crystal, symmetry, functional, optical absorption per unit volume of a small spherical particle in water between 700 and 1350 nm [μm²/μm³]
W2RhSn3, Fmmm, ML-DFT (r2SCAN), 4.5
iridium chromium silicide Ir2CrSi, Fm-3m, ML-DFT (r2SCAN), 3.2
Bi2Ni2Ge3, P2/m, ML-DFT (r2SCAN), 3.8
Cl1 Cu6 O8 Y1, Fm-3m, ML-DFT (r2SCAN), 7.8
Cu2 Se4 Si1, I-42m, ML-r2SCAN+rVV10, 28
ytterbium cobalt sulfide Yb2CoS4, Fd-3m, ML-DFT (r2SCAN), 9
As8 Ga2 La3 Sc3 Y4, I4mm, ML-DFT (r2SCAN), 8.0
Ba6 Pt5 Rh1 Ru2 V6, P4/mmm, ML-DFT (r2SCAN), 5.2
LaY3Sb4, P4/mmm, ML-DFT (r2SCAN), 4.4
La-Ni-Sn-Ba compound La2Ni4SnBa3, P-4m2, ML-DFT (r2SCAN), 6.4
calcium indium silicide CaIn2Si2, P-3m1, ML-DFT (r2SCAN), 1.6
Ca-Rh-Ag compound Ca4Rh2Ag, I4/mmm, ML-DFT (r2SCAN), 6.1
SrIr5, P-62m, ML-DFT (r2SCAN), 3.2
Sr-Al-Co compound SrAl2Co, Cmcm, ML-DFT (r2SCAN), 7.2
Sr9Y3Cd4Si8Ge12, P-62m, ML-DFT (r2SCAN), 4.8
La2NiPtZn, P21/m, ML-DFT (r2SCAN), 5.5